Properties predicted by machine learning for real and hypothetical materials.

| Compound | Theory | Interface dipole [eV] |
|---|---|---|
| film of HfRu(110) on TeO3(11-20) | ML-r²SCAN+rVV10 | -2.96 |
| film of KMgF3(100) on Bi2O2Te(112) | ML-r²SCAN+rVV10 | 0.01 |
| P-3m1 MgO2H2(0001) on Pnma MoO3(100) | ML-r²SCAN+rVV10 | -1.80 |
| film of SnWO4(010) on RbDyO2(0001) | ML-r²SCAN+rVV10 | 2.74 |
| film of V2O5(001) on Ge(100) | ML-r²SCAN+rVV10 | 2.67 |
| P4/mmm FePt(001) on I41/amd YPO4(110) | ML-r²SCAN+rVV10 | 0.52 |
| Pm-3m ScPt3(100) on F-43m InP(110) | ML-r²SCAN+rVV10 | 0.50 |
| film of Zr2InN(0001) on Ba3TiS5(001) | ML-r²SCAN+rVV10 | 1.65 |